Estimates for ideal, clean interfaces

the NiMnSb(111)/Nb₆C₅(111̄) interface was studied in estimated r²SCAN+rVV10, where its work of separation equals 3.5 J/m². Within estimated r²SCAN+rVV10, the FePt(101)/RbHgF₃(110) interface (remark: this method failed a lab check: work of separation) is found to have a work of separation of 1.41 J/m². Within estimated r²SCAN+rVV10, the LaCuO₃(011̄2)/Be(0001) interface is found to have a work of separation of 6.82 J/m². Within estimated r²SCAN+rVV10, Pnma CaZrO3(100) on Pbca PdS2(001) is found to have a work of separation of 0.47 J/m². the WB₂(0001)/WTe₂(001) interface was studied in estimated r²SCAN+rVV10, where its work of separation equals 1.7 J/m². Within estimated r²SCAN+rVV10, the InN(0001)B/Sb₂Te₃(0001) interface is found to have a work of separation of 0.67 J/m². P63/mmc Hf(10-11) on Pnma K2SO4(100) was studied in estimated r²SCAN+rVV10 (remark: this method failed a lab check: work of separation), where its work of separation equals 0.82 J/m². Within estimated r²SCAN+rVV10, the CrO₂(100)/BaZnOS(110) interface (remark: this method failed a lab check: work of separation) is found to have a work of separation of 1.48 J/m². R-3m Bi3Se4(0001) on R-3m CuInO2(11-20) was studied in estimated r²SCAN+rVV10 (remark: this method failed a lab check: work of separation), where its work of separation equals 0.53 J/m². Within estimated r²SCAN+rVV10, the Mo(110)/β-Co(111) interface is found to have a work of separation of 5.16 J/m². the NiAs(101̄0)/cubic ZrO₂(110) interface was studied in estimated r²SCAN+rVV10 (remark: this method failed a lab check: work of separation), where its work of separation equals 1.02 J/m². Cmcm Pd3Te2(010) on I-4 ZnAl2Se4(100) was studied in estimated r²SCAN+rVV10 (remark: this method failed a lab check: work of separation), where its work of separation equals 0.5 J/m². Within estimated r²SCAN+rVV10, a film of Sn(100) on Sr-ended cubic perovskite-structured SrMoO₃(001) (remark: this method has passed no lab check, and failed one on pairs that react) is found to have a work of separation of 0.99 J/m². Within estimated r²SCAN+rVV10, Fd-3m TiW(100) [bcc (100)] on P-3m1 Ni2In3(0001) is found to have a work of separation of 2.97 J/m². the Li(110)/Al₄C₃(0001) interface was studied in estimated r²SCAN+rVV10 (remark: this method failed a lab check: work of separation), where its work of separation equals 1.03 J/m². the Mo₃Si(110)/Ag₃PO₄(110) interface was studied in estimated r²SCAN+rVV10 (remark: this method failed a lab check: work of separation), where its work of separation equals 3.09 J/m². Within estimated r²SCAN+rVV10, the TaNi₂(112)/LaRu₂(110) interface is found to have a work of separation of 4.14 J/m². the Si(100)/SiS₂(010) interface was studied in estimated r²SCAN+rVV10, where its work of separation equals 0.26 J/m². R-3m RbTbS2(10-14) on R-3m KLuS2(10-14) was studied in estimated r²SCAN+rVV10, where its work of separation equals 1.06 J/m². the V₃B₄(112)/Ta(110) interface was studied in estimated r²SCAN+rVV10, where its work of separation equals 5.66 J/m². the tetragonal YSi₂(103)/SrAgP(101̄0) interface was studied in estimated r²SCAN+rVV10 (remark: this method failed a lab check: work of separation), where its work of separation equals 0.92 J/m². Within estimated r²SCAN+rVV10, the SrRuO₃(100)/SnO₂(100) interface (remark: this method failed a lab check: work of separation) is found to have a work of separation of 2.08 J/m². the Ti₃SiC₂(0001)/Ta₂C(0001) interface was studied in estimated r²SCAN+rVV10, where its work of separation equals 6.07 J/m². the MgAu(100)/Nb₃B₄(001) interface was studied in estimated r²SCAN+rVV10, where its work of separation equals 3.63 J/m². Within estimated r²SCAN+rVV10, the BaMoO₄(101)/ZrS₃(001) interface is found to have a work of separation of 0.3 J/m². Within estimated r²SCAN+rVV10, the MgBr₂(0001)/InGaO₃(0001) interface is found to have a work of separation of 0.22 J/m². I4/mmm In(101) on C2/c GdNbO4(010) was studied in estimated r²SCAN+rVV10 (remark: this method failed a lab check: work of separation), where its work of separation equals 0.41 J/m². Within estimated r²SCAN+rVV10, the CaCN₂(011̄2)/SrO(100) interface is found to have a work of separation of 0.77 J/m². Within estimated r²SCAN+rVV10, Pnma NiSi(111) on I4/mmm HfH2(101) is found to have a work of separation of 3.07 J/m². the NbIr(101)/CaCN₂(011̄2) interface was studied in estimated r²SCAN+rVV10 (remark: this method failed a lab check: work of separation), where its work of separation equals 1.07 J/m². Within estimated r²SCAN+rVV10, the BaMoO₃(110)/Ni₃Si(110) interface is found to have a work of separation of 1.92 J/m². Within estimated r²SCAN+rVV10, P6/mmm SrAg5(10-10) on P212121 BeO2H2(001) (remark: this method failed a lab check: work of separation) is found to have a work of separation of 0.77 J/m².